Estimated by a model fitted to DFT

Calculations on the V2O5(001) (shcherbinaite structure)/Ir(111) interface with surrogate r²SCAN+rVV10 (remark: this method failed a lab check: a work of adhesion's change between two substrates) yield a reversible work per unit area to separate the interface into two free surfaces of 1 J m⁻².
Calculations on MoSi2(001)/hexagonal CdSe(11-20) with surrogate r²SCAN+rVV10 (remark: this method failed a lab check: work of separation) yield a work per unit area to separate the interface into two free surfaces of 0.9 J m⁻².
With surrogate r²SCAN+rVV10, we obtain for P63/mmc Zr3Al3C5(0001) on I4/mmm NbPd3(112) a work per unit area to separate the interface into two free surfaces of 3.7 J m⁻².
Calculations on I4/mcm Mo2B(211) on Fm-3m Rh(110) with surrogate r²SCAN+rVV10 yield a work per unit area to separate the interface into two free surfaces of 5.4 J m⁻².
With surrogate r²SCAN+rVV10, we obtain for P42/mnm MoO2(100) on I4/mmm Sr4As2O(001) (remark: this method failed a lab check: work of separation) a work per unit area to separate the interface into two free surfaces of 1.1 J m⁻².
Calculations on the CoSi2(110) (fluorite structure)/Ga(010) interface with surrogate r²SCAN+rVV10 (remark: this method has passed no lab check, and failed one on pairs that react) yield a reversible work per unit area to separate the interface into two free surfaces of 2.4 J m⁻².
Calculations on ZrIr3(110)/PtCoO2(01-12) with surrogate r²SCAN+rVV10 yield a work per unit area to separate the interface into two free surfaces of 3 J m⁻².
With surrogate r²SCAN+rVV10, we obtain for Nb3Pt(110)/KDyS2(10-14) (remark: this method failed a lab check: work of separation) a work per unit area to separate the interface into two free surfaces of 1.8 J m⁻².
With surrogate r²SCAN+rVV10, we obtain for TaB(001)/InGaSb2(100) [zincblende (110)] (remark: this method failed a lab check: work of separation) a work per unit area to separate the interface into two free surfaces of 2.1 J m⁻².
With surrogate r²SCAN+rVV10, we obtain for Cr2AlC(0001)/Ni(111) a work per unit area to separate the interface into two free surfaces of 5.4 J m⁻².
Calculations on Pd4Se(100)/YPt3(110) with surrogate r²SCAN+rVV10 yield a work per unit area to separate the interface into two free surfaces of 3.5 J m⁻².
With surrogate r²SCAN+rVV10, we obtain for Im-3m Ta(111) on P63/mmc Ti2AlN(0001) a work per unit area to separate the interface into two free surfaces of 4.3 J m⁻².